Estimated by a model fitted to DFT

{"formula": "4H-SiC", "case": "Mn_i-S_C complex", "xc": "ML-HSE06 hybrid DFT", "binding energy (positive if they attract) (S_C(+2) + Mn_i(0) → S_C–Mn_i(+2)) [eV]": -0.1}
{"formula": "monoclinic HfO2", "sg": "P21/c", "case": "Sn on Hf's site next to Te on O's site", "xc": "ML-HSE06 hybrid DFT", "remark": "shallow levels aren't counted", "transition level above valence band (+4/+2) [eV]": 1.34}
{"formula": "GaN", "case": "Ga_i-Cu_i complex", "xc": "ML-HSE06 hybrid DFT", "remark": "shallow levels aren't counted", "transition level above valence band (+4/+2) [eV]": 1.19}
{"formula": "diamond cubic Si", "sg": "Fd-3m", "case": "Lu on Si's site next to interstitial Cl", "xc": "ML-predicted HSE06 hybrid DFT", "remark": "shallow levels aren't counted", "transition level above valence band (+1/0) [eV]": 0.28}